Approximate values from a learned model for known or invented materials

crystal  space group  method  resistivity times mean free path [×10⁻¹⁶ Ω m²]
tetragonal AlTiTaN$_{4}$  #119  ML-DFT-r2SCAN  213
monoclinic Pd$_{8}$AsTe$_{2}$  #12  ML-DFT-r2SCAN  19.3
Ti12V3Ga2Fe2B4  R3m  ML-DFT-r2SCAN  30.8
orthorhombic SrSTe3  Imma  ML-DFT-r2SCAN  21.1
orthorhombic Sc$_{2}$Ag$_{3}$Zn  #25  ML-DFT-r2SCAN  13.8
hexagonal CaPd$_{4}$Ga$_{6}$  #187  ML-DFT-r2SCAN  13.6
monoclinic Zn$_{9}$Cu$_{4}$Ni$_{3}$Ir$_{8}$  #8  ML-DFT-r2SCAN  16.7
monoclinic Y$_{2}$ScHfAs$_{4}$  #10  ML-DFT-r2SCAN  24.2